The numbers that follow are not calculations or measurements: all are machine-learned estimates of what the specified method would give. Some random noise has been added.

What does estimated r2SCAN give for the segregation energy (energy change on moving the dopant from inside the semiconductor to its most stable interface site) of interstitial Co at the Si(110) face beneath a layer of CaGe (remark: an idealized interface)? -1.4 eV.
For a single Nb interstitial at the interface between Sc and Ge(111) (remark: an idealized interface), we find the estimated r2SCAN best-site segregation energy (interface minus semiconductor interior) to be about -3.70 eV.
The segregation energy that estimated r2SCAN assigns to a substitutional Mg atom at the plane of contact between Hf2Au and Ge(110) (remark: an idealized interface) is -2.1 eV.
Modelling Sn on Si(111) with one vanadium atom in an interstitial position at the interface (remark: an idealized interface) with estimated r2SCAN, one finds that the interface segregation energy is about -1.18 eV.
According to estimated r2SCAN, the best-site segregation energy for the Zr5Ge3/Si(110) heterointerface hosting interstitial Ti (remark: an idealized interface) equals -2.4 eV.
Q: What is the estimated r2SCAN interfacial segregation energy (energy at the preferred interface site, taking the semiconductor interior as zero) for interstitial Cr at the junction of Cr3Ge and SiGe(001) (remark: an idealized interface)? A: about -3.2 eV.
For an interstitial Na atom at the interface that Si(110) forms with ZrSi2 (remark: an idealized interface), the minimum segregation energy (interface minus semiconductor interior, at the most favourable site) expected from estimated r2SCAN is about -2.0 eV.
We report the estimated r2SCAN best-site segregation energy (interface minus semiconductor interior) for interstitial Ag at the buried interface of Hf5Ge3-covered Si(001) (remark: an idealized interface) as -2.4 eV.
Checked the estimated r2SCAN segregation energy per atom (most stable interface position minus a position inside the semiconductor) for a substitutional Te atom at the interface of Si(001) with an overlayer of TaB2 (remark: an idealized interface) and got -1.1 eV.
The estimated r2SCAN number for the bulk-to-interface transfer energy (dopant energy at the best interface site minus that in the semiconductor) of Ga at a site normally held by Si located at the Si(110)/FeCo2Si boundary (remark: an idealized interface) is -1.0 eV.
If you need the interfacial segregation energy (energy at the preferred interface site, taking the semiconductor interior as zero) for an interstitial H atom at the interface between CoSi2 and Ge(111) (remark: an idealized interface), estimated r2SCAN gives -1.2 eV.
For a single B atom replacing Si at the W/SiGe(001) interface (remark: an idealized interface), the best-site segregation energy expected from estimated r2SCAN is -1.6 eV.
Method: estimated r2SCAN; property: dopant segregation energy (best interface site relative to the semiconductor interior, negative if the interface is preferred); structure: Cu at an interstitial site at the interface of amorphous Ti0.8Zr0.2O2 on Ge(001) (remark: an idealized interface; a learned potential made the glass); value: about -0.9 eV.
If you need the minimum segregation energy (interface minus semiconductor interior, at the most favourable site) for a single Ga atom replacing Si sitting between the Ga film and the Si(111) surface (remark: an idealized interface), estimated r2SCAN gives -0.5 eV.
[estimated r2SCAN] The dopant segregation energy (best interface site relative to the semiconductor interior, negative if the interface is preferred) for a substitutional Ga atom at the buried interface of Al-covered Si(110) (remark: an idealized interface) is about -0.7 eV.
Note that the estimated r2SCAN segregation energy (dopant energy at the best interface site minus that inside the semiconductor) for an interface between Y (hcp) and Si(110) containing a single Ta interstitial (remark: an idealized interface) is -3.6 eV.
Checked the estimated r2SCAN segregation energy (best interface site versus semiconductor bulk, negative values favour pile-up) for vanadium at an interstitial site in the interfacial region of amorphous Hf0.7Al0.3O1.59N0.18/SiGe(001) (remark: an idealized interface; a learned potential made the glass) and got -0.5 eV.
